Compound & Space group & System & Method & Remark & Result \\
\hline
crystalline TiC/amorphous HfSiO4 interface, with 7 O/nm² at the interface & - & - & ML-r²SCAN & a learned potential made the glass & unrelaxed W_sep 2.16 J m-2 \\
H2SeN & Pa-3, #205 & - & ML-r²SCAN+rVV10 & - & effective mass of holes 2.04 mₑ \\
HfRu/amorphous Al2O3 interface, with 4.5 O/nm² at the interface & - & - & ML-r²SCAN & a learned potential made the glass & unrelaxed W_sep 3.37 J m-2 \\
NiSnGe4 & P-3 & - & ML-r²SCAN & - & rigidity modulus 36.1 GPa \\
ZnSr3O4 & P-43m, #215 & antisite Sr on the Zn sublattice (Sr_Zn), in the growth that favours it most & ML-r²SCAN with HSE06 band edges & further charges may be stable & E_form (E_F at midgap) 0.79 eV \\
Ga2BeSiN4 & I-42m, #121 & - & ML-DD-RSH-CAM & - & predicted band gap 5.35 eV \\
Si2H8P4O3 & P21/c, #14 & - & ML-r²SCAN+rVV10 & - & effective mass of electrons 1.79 mₑ \\
Bi2La4SbP (010) surface & P2/m, #10 & - & ML-r²SCAN+rVV10 & - & work function φ 3.76 eV \\
K2Cr2O7 & Pnma & - & ML-r²SCAN+rVV10 & - & rigidity modulus 12.5 GPa \\
Cu2KPS4 & Pmn21, #31 & - & ML-r²SCAN+rVV10 & - & B_0 48.0 GPa \\
AlInN2(010) [Pmc21] [wurtzite (10-10)] on a MgTiO3(01-12) [R-3] substrate & - & - & ML-r²SCAN+rVV10 with HSE06 band edges & - & hole barrier from the film into the substrate 1.84 eV \\
NiZnNb3 & Cmmm, #65 & - & ML-r²SCAN & - & predicted band gap 0.00 eV \\